# ML estimates for real and hypothetical materials (not first-principles results)

TlSbF₆ (Cmcm) by ML-r²SCAN => predicted band gap 4.83 eV
amorphous B₂₇C₇₃ (mass density 2.583 g cm⁻³) by ML-r2SCAN+rVV10 (remark: a learned potential made the glass) => Young's modulus 378 GPa
Ba₃MgNb₂O₉(112̄0) with an Al(110) overlayer, lattice match 3 by ML-r2SCAN+rVV10 with HSE06 band edges (remark: this method failed a lab check) => electron barrier 0.21 eV
ZnO(0001)B deposited on AgAlTe₂(110) by ML-r2SCAN+rVV10 (remark: this method failed a lab check) => work of separation 1.24 J/m²
IrNb₃V₆O₂₄ (R3) by ML-r²SCAN => static dielectric constant 24.7
Cd(0001) deposited on ZnTiO₃(101̄4) by ML-r2SCAN+rVV10 with HSE06 band edges => electron barrier 0.87 eV
amorphous SrSiTiOxNy (Sr:Si:Ti = 59:38:3, O:N = 73:27) by ML-r²SCAN (remark: a learned potential made the glass) => predicted gap with tail states 2.60 eV
HfZnSc2 (P4/mmm), (112) surface by ML-r2SCAN+rVV10 => work function 3.58 eV